Estimates for ideal, clean interfaces

Cr(110) on BaZnF4(010) | surrogate r2SCAN+rVV10 (remark: this method failed a lab check: work of separation) | interface separation energy: 0.77 J/m²
HgCdO2(100) on SiC(110) [F-43m] | surrogate r2SCAN+rVV10 | interface separation energy: 2.4 J/m²
Ba2NF(01-12) on BaTiSi3O9(0001) | surrogate r2SCAN+rVV10 | interface separation energy: 0.86 J/m²
TiO2(100) [P42/mnm] on Al4CO4(010) | surrogate r2SCAN+rVV10 | interface separation energy: 1.21 J/m²
Pm-3n V3Sb(110) on I4/mcm Mo5Ge3(110) | surrogate r2SCAN+rVV10 | interface separation energy: 5.34 J/m²
Bi(0001) on In(110) | surrogate r2SCAN+rVV10 | interface separation energy: 0.57 J/m²
P4/mmm FePt(101) on I4/mcm V5Si3(100) | surrogate r2SCAN+rVV10 | interface separation energy: 4.42 J/m²
P-62m TaN(10-11) on Fd-3m LaRu2(100) | surrogate r2SCAN+rVV10 | interface separation energy: 3.4 J/m²